A fitted model's guesses for known or invented materials (not simulated directly):

When amorphous Zn42Si24W21Sb13 oxide is calculated with ML-DFT-r2SCAN (remark: a learned potential made the glass), the static dielectric constant is 9.9. We ran ML-r2SCAN+U on Sr16Cr15PO48 in P-1 and found that its predicted E_gap is 0.13 eV. When the (1 1 1) surface plane of CoSeAl2 in Fm-3m is calculated with ML-DFT-PBEsol, the specific surface energy is 0.29 J/m^2. When Re-doped Pd at 800 K is calculated with ML-DFT-r2SCAN, the ΔG_seg (bulk → GB) is -0.16 eV. When the (1 1 1) surface plane of Lu6Ca3O2N2Se6F2 in P-1 is calculated with ML-r2SCAN+rVV10, the ionisation energy is 5.03 eV. When the (1 1 1) surface plane of TmSr2Pd in Cmcm is calculated with ML-DFT-r2SCAN, the work function Φ is 2.64 eV. When amorphous As69Al18Y13 oxide is calculated with an ML model of a learned potential, the density is 3.65 g cm⁻³. We ran ML-r2SCAN+rVV10 on C22H30N4O2 in P-1 and found that its effective mass of holes is 9.2 m0. When Ca3Rh2(SeO3)6 in R-3c is calculated with ML-DFT-HSE06, the predicted E_gap is 3.65 eV. When amorphous Si–Zr–Al–O–N (17.2 at.% Si, 14.7 at.% Zr, 3.2 at.% Al, 57.8 at.% O and 7.1 at.% N) is calculated with an ML model of a learned potential, the density is 3.63 g cm⁻³. When Al2(HAsO3)3 in P63/m is calculated with ML-DFT-r2SCAN, the effective mass of holes is 7.8 m0. When amorphous Zr42Ba29La29 oxide is calculated with ML-r2SCAN+rVV10 (remark: a learned potential made the glass), the E is 74 GPa. We ran ML-r2SCAN+rVV10 on Te8H36Br4O16As4 in P-1 and found that its effective mass of holes is 2.35 m0. When K2(BF4)F2 in Cm is calculated with ML-DFT-r2SCAN, the average electron effective mass is 20.2 m0. We ran ML-DFT-r2SCAN on the (1 1 2) surface plane of ZrMgNiAl in I-4m2 and found that its work function Φ is 3.84 eV. We ran ML-r2SCAN+rVV10 on TlErO2 in R-3m (at 300 K) and found that its kL (no isotope scattering) is 5.4 W/(m·K).